ML estimates for real and hypothetical materials (not simulated directly).

ML-r2SCAN gives the (331) facet of Au1 Cr2 Zn16 [#225] a surface energy of 1.16 J/m².
ML-HSE06 + spin-orbit coupling predicts that Zn0.8125Cd0.1875S0.875Te0.125/In0.125Ga0.875As0.875Sb0.125 on Cd0.125Mg0.875S0.9375Se0.0625(001) (remark: this method failed a lab check) has an electron barrier from the first layer into the second of -0.20 eV.
ML-r2SCAN with HSE06 band edges gives Mg replacing Fe (Mg_Fe) in Bi1 Fe1 O6 Te1 [#149] (remark: further charges may be stable) a transition level above valence band (0/-1) of 0.33 eV.
ML-DD-RSH-CAM predicts that a Ti antisite on the Sr site (Ti_Sr) in O8 Sr6 Ti1 [#225] (remark: further charges may be stable) has a transition level above valence band (+1/0) of 5.04 eV.
ML-r2SCAN+rVV10 gives melt-quenched amorphous SnO2–P2O5–WO3–SiO2 (55.7 mol% SnO2, 13.6 mol% P2O5, 25 mol% WO3, 5.7 mol% SiO2) (remark: a learned potential made the glass) a density of 5.13 g/cm³.
ML-r2SCAN gives melt-quenched amorphous In17As36Sb12S35 (at.%) (remark: a learned potential made the glass) a static dielectric constant of 21.4.
ML-r2SCAN gives As7 Er1 Ga6 S1 Sr3 [#33] a static permittivity of 17.4.
ML-r2SCAN+rVV10 gives melt-quenched amorphous Si0.88Zr0.07B0.05O1.05N0.62 (remark: a learned potential made the glass) a formation energy of -2.19 eV/atom.
ML-r2SCAN predicts that the (0001) facet of Hf5 In4 [#193] has a work function of 3.88 eV.
ML-r2SCAN+rVV10 predicts that Ta2Te3(20-1) deposited on tetragonal GeO2(100), lattice match 3 (remark: this method failed a lab check) has a work of separation of 0.30 J/m².
ML-PBEsol gives the (211) surface of Mo6GeSi [Pm-3] a work function of 4.33 eV.
ML-r2SCAN+rVV10 with HSE06 band edges gives F-43m CuI(110) on P4mm BaTiO3(110), fit 2 a valence offset (film less substrate) of 2.44 eV.
ML-HSE06 + spin-orbit coupling gives a Zn0.4375Mg0.5625Se/InAs0.625P0.375 heterostructure, pseudomorphic on Hg0.5625Mg0.4375S(001) (remark: this method failed a lab check) an electron barrier from the first layer into the second of -0.82 eV.
ML-r2SCAN gives Au2 Mg3 Sc1 [#123] a bulk modulus of 73 GPa.
ML-r2SCAN predicts that amorphous Hf80Fe12Ba8 oxynitride with 50% N (remark: a learned potential made the glass) has a static dielectric constant of 22.6.
ML-r2SCAN gives Ga1 N4 V1 Zn2 [#31] a mean electron mass of 1.95 electron masses.
ML-r2SCAN+U gives Ga2 Mg1 O6 V1 [#4] a hole mass of 10.3 m_e.
ML-r2SCAN predicts that Cd2 O8 Si3 [#4] has an electronic permittivity of 2.85.
an ML model of a learned potential predicts that melt-quenched amorphous Ge57Si7Sb25Se11 (at.%) has a density of 5.04 g/cm³.
ML-r2SCAN gives Hf1 N3 V2 [#12] a plasma frequency of 2.05 eV.
ML-r2SCAN predicts that LaAg3O2 [Pmn21] has a bulk modulus of 85 GPa.
ML-r2SCAN+rVV10 gives Sb(01-12)/single-layer BiOI a unrelaxed work of separation of 0.27 J/m².
ML-HSE06, on the structure from r2SCAN+rVV10 gives Ge1 Sr1 Te2 [#186] an electronic permittivity in HSE06 of 10.5.
ML-r2SCAN predicts that melt-quenched amorphous Fe41Co13Mo6B40 (at.%) (remark: a learned potential made the glass) has a formation energy of -0.03 eV/atom.
an ML model of a learned potential predicts that melt-quenched amorphous Si0.58Al0.34Y0.08O1.13N0.44 has a density of 2.94 g/cm³.
an ML model of a dielectric-dependent hybrid + spin-orbit coupling gives a SrZr0.75Sn0.25O3/Sr0.5Pb0.5Zr0.25Hf0.75O3 heterostructure, pseudomorphic on BaZrO3(001) (remark: this method failed a lab check) an electron barrier from the first layer into the second of -0.51 eV.
ML-r2SCAN gives the (210) facet of B1 C1 La2 Si1 [#11] a surface energy of 0.86 J/m².
ML-r2SCAN+U+rVV10 and HSE06 gives Br6 K2 W1 [#225] a static permittivity of 7.1.
ML-HSE06 on a learned potential's paths predicts that Ca vacancy (Va_Ca) diffusion in Ca2 O7 V2 [#12] (ion charge: 2, path: the easiest) has a migration barrier of 1.07 eV.
ML-r2SCAN gives the (015) facet of Hf1 La2 N3 [#71] a work function of 2.08 eV.
ML-r2SCAN predicts that an amorphous SiO2/HfO2 gate stack with 75% P–25% Po oxide dipole layer (remark: a learned potential made the glass; this method failed a lab check; the HfO2 is largely crystalline) has a threshold shift of -1.000 V.
ML-r2SCAN+rVV10 gives Ca2 Cl6 Sr1 [#12] a hole mass of 2.37 m_e.